ML-r2SCAN meta-GGA gives Mg2MoRu (space group P4mm) an interband imaginary permittivity ε″ at 1.25 eV of 25.0.
ML-r2SCAN meta-GGA predicts that Ac2RhSi4Zn3 (space group P-4m2) has an interband imaginary permittivity ε″ at 1.25 eV of 26.2.
ML-r2SCAN meta-GGA predicts that Ba3Rh (space group Pnma) has an interband imaginary permittivity ε″ at 1.25 eV of 18.3.
ML-r2SCAN meta-GGA predicts that Cu2PrSi2 (space group I4/mmm) has an interband imaginary permittivity ε″ at 1.25 eV of 18.6.
ML-r2SCAN meta-GGA predicts that TiTlY (space group P-62m) has an interband imaginary permittivity ε″ at 1.25 eV of 28.2.
ML-r2SCAN meta-GGA gives Ti5Ge2C3 (space group R-3m) an interband imaginary permittivity ε″ at 1.25 eV of 23.3.
ML-r2SCAN meta-GGA gives As4Cr3Ti (space group Pm) an interband imaginary permittivity ε″ at 1.25 eV of 21.4.
ML-r2SCAN meta-GGA predicts that Cu2Ga2Hf2IrPd (space group P-4m2) has an interband imaginary permittivity ε″ at 1.25 eV of 28.9.
ML-r2SCAN meta-GGA predicts that Al2B5Os3 (space group C2) has an interband imaginary permittivity ε″ at 1.25 eV of 9.5.
ML-r2SCAN meta-GGA predicts that Ge2HfLa (space group Cmcm) has an interband imaginary permittivity ε″ at 1.25 eV of 23.2.
ML-r2SCAN meta-GGA gives InMn6Rh (space group P4/mmm) an interband imaginary permittivity ε″ at 1.25 eV of 27.2.
ML-r2SCAN meta-GGA predicts that CaCuFeNi3 (space group P-6m2) has an interband imaginary permittivity ε″ at 1.25 eV of 33.5.
ML-r2SCAN meta-GGA gives AgPt8 (space group I4/mmm) an interband imaginary permittivity ε″ at 1.25 eV of 39.6.
ML-r2SCAN meta-GGA gives CaZn3Ga2 (space group C2/m) an interband imaginary permittivity ε″ at 1.25 eV of 31.6.
ML-r2SCAN meta-GGA gives Ga5IrLa (space group P4/mmm) an interband imaginary permittivity ε″ at 1.25 eV of 27.9.
ML-r2SCAN meta-GGA predicts that MnCoAlB2 (space group Amm2) has an interband imaginary permittivity ε″ at 1.25 eV of 20.9.